Learned estimates of DFT results for real and hypothetical materials:

Within ML-DFT-r2SCAN, the monoclinic Ti2CoPt(001) surface [P2/m] is found to have a surface energy γ of 1.91 J m-2.